Task: estimate the ML-DFT (PBEsol) result for Lu4Ti6Ga2N5(601) surface in C2/m, monoclinic.
Answer: surface energy 1.9 J/m2

Q: What does ML-r2SCAN meta-GGA give for Hf5Si3Sn(11-22) surface in P63/mcm, hexagonal?
A: The surface energy is 1.8 J/m2.

Q: What does ML-r2SCAN meta-GGA give for SrCaGe2O6(010) surface in Pmn21, orthorhombic?
A: The surface energy is 1.2 J/m2.

Task: estimate the ML-r2SCAN meta-GGA result for MgTeO4(111) surface in Pnc2, orthorhombic.
Answer: surface energy 1.4 J/m2

Q: What does ML-r2SCAN+rVV10 give for the (110) surface of GaHfNbO6 in P42nm?
A: The surface energy is 1.2 J/m2.

Q: What does ML-r2SCAN+rVV10 give for SrAgTeF(111) surface in P4/nmm, tetragonal?
A: The surface energy is 0.7 J/m2.

Task: estimate the ML-r2SCAN meta-GGA result for LaScSn2As2Se5O5(110) surface in C2/c, monoclinic.
Answer: surface energy 0.3 J/m2

Q: What does ML-r2SCAN meta-GGA give for Mo16Ni31Ru(100) surface in Fmm2, orthorhombic?
A: The surface energy is 2.6 J/m2.

Q: What does ML-r2SCAN meta-GGA give for BeSi2CN2(110) surface in I-4m2, tetragonal?
A: The surface energy is 2.7 J/m2.

Task: estimate the ML-r2SCAN meta-GGA result for NbAl6Co3Mo2(111) surface in Pn-3m, cubic.
Answer: surface energy 2.3 J/m2

Task: estimate the ML-r2SCAN+rVV10 result for the (102) surface of NOBr2F in Pnma.
Answer: surface energy 0.1 J/m2

Task: estimate the ML-r2SCAN meta-GGA result for Zn2TbGdO6(112) surface in Pnma, orthorhombic.
Answer: surface energy 1.1 J/m2